| crystal | space group | functional | result |
|---|---|---|---|
| cubic Au₅CuPdPtY₁₀ | Pn3̄m | ML-r2SCAN | resistivity times mean free path 16.0 ×10⁻¹⁶ Ω m² |
| tetragonal Ce₂Te₃ | P4̄2₁c | ML-r2SCAN | resistivity times mean free path 267 ×10⁻¹⁶ Ω m² |
| orthorhombic GeMg₃Pt | Pmmn | ML-r2SCAN | permittivity at 633 nm (ε1) -4.1 |
| orthorhombic In₄Sn₄Sr₃ | Immm | ML-r2SCAN | elastic constant (C33) 62 GPa |
| orthorhombic BrCdI₂Tl | Cmcm | ML-r2SCAN shifted to the HSE06 gap+SOC | onset of direct absorption at 10 per μm 3.67 eV |
| Na2Y5Pd10RuPt4 | I-42m | ML-r2SCAN | reflectance (650 nm) 54.9 % |
| trigonal AlF₆MgTl | P312 | ML-r2SCAN | Poisson ratio 0.332 |
| NdAl(BO3)2 | P21 | ML-r2SCAN | distance to the next conduction band 0.12 eV |